Properties predicted by machine learning.

formula & space group & case & theory & remark & result \\
\hline
amorphous P47Fe9Te44 & - & - & ML-r2SCAN with HSE06's shift & a learned potential made the glass; this method failed a lab check & estimated Tauc gap energy E$_{T}$ 0.7 eV \\
Nb$_{2}$PtC & P6$_{3}$/mmc, #194 & - & ML-r2SCAN & - & plasma frequency 5.0 eV \\
Na$_{2}$ScGe$_{2}$Pt$_{3}$ & Cmme, #67 & - & ML-r2SCAN & - & mean linear CTE at 300 K 16 ×10⁻⁶ K⁻¹ \\
Zn$_{3}$Fe$_{2}$SiS$_{8}$ & C2/m, #12 & - & ML-r2SCAN and PBEsol+U & - & electronic contribution to the dielectric constant 11 \\
trigonal Si$_{3}$N$_{4}$(10$\bar{1}$0) with a trigonal CaMg$_{2}$Sb$_{2}$(0001) overlayer & - & - & ML-r2SCAN+rVV10 with HSE06 band edges & - & valence-band edge of the film above that of the substrate 2.4 eV \\
Ta host with Au solute at T = 450 K & - & - & ML-r2SCAN & - & intergranular segregation free energy -0.6 eV \\
LaSnOSe$_{2}$ & P4/nmm, #129 & - & ML-r2SCAN+rVV10 & - & estimated E$_{g}$ 0.0 eV \\
Zr$_{2}$FePtCo$_{2}$In$_{2}$ & P$\bar{4}$m2, #115 & - & ML-r2SCAN & - & modulus of elasticity in shear 70 GPa \\
stack with a mixed oxide of zirconium (75%) and tantalum (25%) between amorphous SiO$_{2}$ and amorphous HfO$_{2}$ & - & - & ML-r2SCAN & a learned potential made the glass; this method failed a lab check; the HfO2 is largely crystalline & threshold voltage shift ΔV$_{th}$ -0.10 V \\
W & - & dilute-limit Ti incorporation & ML-r2SCAN & - & enthalpy of solution from the pure element -0.7 eV \\
RuAs$_{4}$ & P$\bar{1}$, #2 & - & ML-r2SCAN & - & electronic contribution to the dielectric constant 19 \\
CaF$_{2}$(111) (fluorite structure) covered by Sb(0001) & - & - & ML-r2SCAN+rVV10 with HSE06 band edges & - & Schottky barrier to the conduction band 4.3 eV \\
Mg$_{3}$Ni$_{3}$SnO$_{10}$ & Pnma, #62 & at 300 K & ML-r2SCAN & - & isotopically pure lattice thermal conductivity 6 W/(m·K) \\
amorphous gallium-arsenic-tellurium-sulfur (7 at.% Ga, 20 at.% As, 51 at.% Te and 22 at.% S) & - & - & ML-r2SCAN+D3 & a learned potential made the glass & formation energy per atom (ΔE$_{f}$) 0.0 eV/atom \\
Al$_{30}$Zn$_{2}$Pd$_{3}$Ru$_{3}$ & P$\bar{3}$m1, #164 & - & ML-PBEsol & - & K$_{0}$ 110 GPa \\
La$_{8}$ZnFe$_{2}$Cu$_{8}$O$_{20}$ & I4$_{1}$/amd, #141 & - & ML-r2SCAN+U & without LO-TO splitting & top zone-centre optical mode 693 cm^-1 \\
BiPbOGe & P2$_{1}$, #4 & interstitial Pb ($\mathrm{Pb_{i}}$) diffusion, ion charge: 1, path: the easiest & ML-r2SCAN on a learned potential's paths & - & activation barrier for hopping 0.2 eV \\
K$_{2}$Ca$_{6}$Si$_{4}$O$_{15}$ & P2/c, #13 & N replacing O ($\mathrm{N_{O}}$) & ML-DD-RSH-CAM & further charges may be stable & (+/0) defect level above the top of the valence band 1.5 eV \\
Y$_{2}$W$_{3}$Si$_{4}$ & Pnma, #62 & - & ML-r2SCAN & - & modulus of elasticity in shear 111 GPa \\
rhombohedral Sb$_{2}$Te$_{3}$(0001) on top of monoclinic Ag$_{2}$ZnSiS$_{4}$(010) & - & - & ML-r2SCAN+rVV10 & this method failed a lab check & work of separation (WoS) 0.3 J m⁻² \\
amorphous Ta$_{20.3}$Ti$_{3.9}$Si$_{3.6}$Ga$_{2.4}$O$_{69.7}$ & - & - & ML-r2SCAN with HSE06's shift & a learned potential made the glass; this method failed a lab check & estimated Tauc gap energy E$_{T}$ 4.5 eV \\
tetragonal TaMoN(001) on top of cubic PaIr$_{3}$(100) & - & - & ML-r2SCAN+rVV10 & this method failed a lab check & work of separation (WoS) 3.6 J m⁻² \\
amorphous Sb35P10S55 & - & - & ML-r2SCAN+rVV10 & a learned potential made the glass & mass density (ρ) 3.8 g/cm³ \\
Ca$_{8}$PbZn$_{7}$O$_{16}$ & Cm, #8 & - & ML-r2SCANh & - & E$_{form}$ -2.3 eV/atom \\
SrFeVO6 & P312 & - & ML-r2SCAN & - & estimated E$_{g}$ 1.3 eV \\
amorphous La$_{17}$Ta$_{14.9}$Pb$_{2.8}$O$_{65.4}$ & - & - & ML-r2SCAN+rVV10 & a learned potential made the glass & formation energy per atom (E$_{form}$) -3.4 eV/atom \\
Ce$_{3}$Si$_{2}$S$_{8}$I(010) surface & C2/c, #15 & from the bulk band edges & ML-HSE06 & - & VBM depth below vacuum 6.6 eV \\
RbLaSeS & R3m, #160 & neutral vacant S site ($\mathrm{Vac_{S}}$), S-rich & ML-r2SCAN+rVV10 & - & formation energy E$_{f}$ 5.4 eV \\
Zr2Ti3Ir & R-3m & - & ML-r2SCAN & - & plasma frequency 3.0 eV \\
SmNbO4 & C2/c & - & ML-r2SCAN & - & modulus of elasticity in shear 60 GPa \\
Ga$_{3}$Si gate electrode on a-Al$_{2}$O$_{3}$ & - & - & ML-r2SCAN & a learned potential made the glass; this method failed a lab check & effective work function 4.0 eV \\
Nb5WMo6 & Immm & (051) surface & ML-r2SCAN & - & E$_{surf}$ 3.1 J m⁻² \\